ML estimates for known or invented materials.

ML-r²SCAN+rVV10 predicts that glassy Si0.83La0.17OxNy (N/(N+O) = 0.66) (remark: a learned potential made the glass) has an E_form of -1.8 eV per atom.
ML-r²SCAN+rVV10 gives amorphous La59Ti21Zr12Ta8 oxide (remark: a learned potential made the glass) an E_form of -3.6 eV per atom.
ML-r²SCAN+rVV10 predicts that amorphous Hf77Ba23 oxynitride with 22% N (remark: a learned potential made the glass) has an E_form of -3.2 eV per atom.
ML-r²SCAN+rVV10 predicts that glassy Zr0.35Bi0.35Ta0.24Ga0.06O1.915 (remark: a learned potential made the glass) has an E_form of -2.7 eV per atom.
ML-r²SCAN+rVV10 gives glassy As81Si13Te6 (remark: a learned potential made the glass) an E_form of 0.1 eV per atom.
ML-r²SCAN+rVV10 gives amorphous Ge11Sb7Se59S23 (remark: a learned potential made the glass) an E_form of 0.0 eV per atom.
ML-r²SCAN+rVV10 gives amorphous Si43As21Te18P18 (remark: a learned potential made the glass) an E_form of 0.0 eV per atom.
ML-r²SCAN+rVV10 gives amorphous C81H19 at 2.713 g/cm³ (remark: a learned potential made the glass) an E_form of 0.5 eV per atom.
ML-r²SCAN+rVV10 gives amorphous In48Zn47Ni5 oxide (remark: a learned potential made the glass) an E_form of -1.7 eV per atom.
ML-r²SCAN+rVV10 gives glassy Al0.59Ga0.2Zn0.14Si0.07O1.465 (remark: a learned potential made the glass) an E_form of -2.8 eV per atom.
ML-r²SCAN+rVV10 predicts that glassy Si0.72Al0.19B0.09OxNy (N/(N+O) = 0.72) (remark: a learned potential made the glass) has an E_form of -1.6 eV per atom.
ML-r²SCAN+rVV10 gives glassy In0.45Te0.33Zn0.22O1.555 (remark: a learned potential made the glass) an E_form of -1.6 eV per atom.
ML-r²SCAN+rVV10 gives glassy Si0.37Ti0.34Zr0.29O2 (remark: a learned potential made the glass) an E_form of -3.3 eV per atom.
ML-DFT-r2SCAN predicts that non-crystalline Fe53Hf30Nb17 (remark: a learned potential made the glass) has an E_form of 0.1 eV per atom.
ML-r²SCAN+rVV10 predicts that glassy C0.91Si0.09 (ρ = 2.414 g/cm³) (remark: a learned potential made the glass) has an E_form of 0.6 eV per atom.
ML-r²SCAN+rVV10 gives amorphous Sn44In27Zn19Ga10 oxide (remark: a learned potential made the glass) an E_form of -1.8 eV per atom.